Estimated by a model fitted to DFT

We ran surrogate r2SCAN+rVV10 on I4/mmm MoSi₂(101) on a Pnma Sr₂Ge(001) substrate (remark: this method failed a lab check: work of separation) and found that its ideal work of separation is 1.8 J m-2. When I4/mmm In(101) on a Pnma ZrPtGe(001) substrate is calculated with surrogate r2SCAN+rVV10, the ideal work of separation is 2.2 J m-2. We ran surrogate r2SCAN+rVV10 on P3̄1m Ta₂N(0001) on a Fd3̄m NdMg₂(111) substrate and found that its ideal work of separation is 3.2 J m-2. We ran surrogate r2SCAN+rVV10 on I4/mcm Ta₂Si(112) on a P6₃mc CdSe(0001)B substrate (remark: this method failed a lab check: work of separation) and found that its ideal work of separation is 1.8 J m-2. When Pnma TiSi(210) on I41/amd TbVO4(110) is calculated with surrogate r2SCAN+rVV10 (remark: this method failed a lab check: work of separation), the ideal work of separation is 1.2 J m-2. We ran surrogate r2SCAN+rVV10 on P2/c ScTaO₄(010) on an I4/mmm CsAuCl₃(112) substrate and found that its ideal work of separation is 0.4 J m-2. When I4̄2d ZnSnP₂(101) on a Pna2₁ MgGeN₂(010) substrate is calculated with surrogate r2SCAN+rVV10, the ideal work of separation is 1.1 J m-2. When CoAl(110) on NaTaO3(120) (orthorhombic perovskite structure) is calculated with surrogate r2SCAN+rVV10 (remark: this method failed a lab check: a work of adhesion's change between two substrates), the ideal work of separation is 0.9 J m-2.